Estimated by a model fitted to DFT

ScGe(111) (Cmcm) deposited on ZrN(100) (Fm-3m) was studied in estimated r²SCAN+rVV10, where its separation work equals 1.86 J/m².

Sc2O2S(0001) (P63/mmc) deposited on ZnTe(110) (F-43m) was studied in estimated r²SCAN+rVV10, where its separation work equals 0.22 J/m².

PdTe(10-10) (P63/mmc) deposited on V2AlC(0001) (P63/mmc) was studied in estimated r²SCAN+rVV10, where its separation work equals 3.29 J/m².

Within estimated r²SCAN+rVV10, Cu2CdSiTe4(103) (I-42m) deposited on TmNiSb(110) (F-43m) is found to have a separation work of 1.38 J/m².

Within estimated r²SCAN+rVV10, CuAl2(101) (I4/mcm) deposited on NbSe2(0001) (P63/mmc) is found to have a separation work of 1.19 J/m².

Ca2ZnN2(001) (I4/mmm) deposited on BaS3(001) (P-421m) was studied in estimated r²SCAN+rVV10, where its separation work equals 0.5 J/m².

Ni3Sn4(100) (C2/m) deposited on CoSn2(100) (I4/mcm) was studied in estimated r²SCAN+rVV10, where its separation work equals 1.95 J/m².

Within estimated r²SCAN+rVV10, Re(0001) bonded to Ti-terminated Ti2AlC(0001) (remark: this method has passed no lab check, and failed one on pairs that react) is found to have an ideal work of separation (W_sep) of 5.29 J/m².

Within estimated r²SCAN+rVV10, Ni2B(211) (I4/mcm) deposited on W(110) (Im-3m) is found to have a separation work of 5.19 J/m².

Pt5Se4(001) (P21/c) deposited on ZrMo2(111) (Fd-3m) was studied in estimated r²SCAN+rVV10, where its separation work equals 3.29 J/m².

Al(111) on Mo2C(101) (ζ-Fe2N structure) was studied in estimated r²SCAN+rVV10 (remark: this method has passed no lab check, and failed one on pairs that react), where its ideal work of separation (W_sep) equals 3.43 J/m².

Within estimated r²SCAN+rVV10, Fd-3m LaRu2(100) on P-421c Pd4Se(100) is found to have a separation work of 3.85 J/m².